These calculated values have been blurred a little, so none is exact

At the approximate DFT-HSE06 level, a Ca–C defect pair (CaGa–CGa) in wurtzite gallium mononitride shows an ε(+/0) − E$_v$ of 0.78 eV.